Crystal	Symmetry	Case	Method	Remark	Result
Hg2MgS3 (112)	Imm2	from the bulk band edges	ML-HSE	-	ionization potential 6.5 eV
Ba4Ag3Ga	Pm	-	ML-r²SCAN	-	estimated electronic band gap 0.0 eV
monolayer Bi2Se3 contacted by Zr(0001)	-	-	ML-r2SCAN+rVV10	-	work of adhesion W_adh for rigid separation 5.4 J m-2
SrThS3	Pnma	thorium antisite on the strontium site, in the growth that favours it most	ML-r2SCAN with HSE06 band edges	further charges may be stable	midgap formation energy -1.2 eV